Estimates for ideal, clean interfaces

[surrogate r2SCAN+rVV10] Im-3m Mo(100) on Pnma YF3(010) (remark: this method failed a lab check: work of separation): interfacial work of separation = 0.78 J/m²
[surrogate r2SCAN+rVV10] Fd-3m LiZn(111) on Fm-3m La(111): interfacial work of separation = 1.45 J/m²
[surrogate r2SCAN+rVV10] body-centered cubic Na(111)/cubic Sr3SnO(110) interface: interfacial work of separation = 0.56 J/m²
[surrogate r2SCAN+rVV10] orthorhombic Cu3Sn(001)/cubic YSb(100) interface: interfacial work of separation = 1.13 J/m²